ML-r2SCAN with HSE06 band edges predicts that fluorine replacing oxygen (FO) in BaNiO3 [P63/mmc] (remark: further charges may be stable) has a trap level E_t − E_v (+1/0) of 1.83 eV.
ML-r2SCAN+rVV10 predicts that Mg3In4Te9 [C2] has a bulk modulus K of 28.1 GPa.
ML-r²SCAN gives HfC on BAs(001) an interface energy of 1.11 J/m2.
ML-r²SCAN gives Ru2AuSn [P4/mmm] a G-modulus of 77 GPa.
ML-r²SCAN predicts that ScGa in contact with BAs(001) has an interface energy of -0.06 J/m2.
ML-PBEsol + spin-orbit coupling gives Gd4Hf2Te2As5 [P4/mmm] an electron-phonon resistivity at 300 K of 36.0 μΩ cm.
ML-RPBE predicts that the (101) surface of Fe2CuS [Pnma] has an adsorption energy of atomic hydrogen at the GGA-RPBE level of -0.30 eV.
ML-r²SCAN gives the (221) face of In3CuBi4 [P-43m] a γ_surf of 0.35 J/m2.
ML-r2SCAN+rVV10 gives CuPd(110) on Sc2Si2O7(110) (thortveitite structure) (remark: this method failed a lab check) an ideal work of separation of 0.90 J/m2.
ML-r2SCAN+rVV10 with HSE06 band edges gives aluminum replacing silicon (AlSi) in SiS2 [Ibam] (remark: further charges may be stable) a trap level E_t − E_v (0/−1) of 0.99 eV.
ML-r2SCAN+U and HSE06 predicts that Na2Mn2FeCu5O10 [Imm2] has a static dielectric constant κ of 10.6.
ML-r²SCAN predicts that the crystalline Ti3ZrN4/a-ZrO2 interface, with 2 O/nm² at the interface (remark: a learned potential made the glass; this method failed a lab check) has an EWF of 3.92 eV.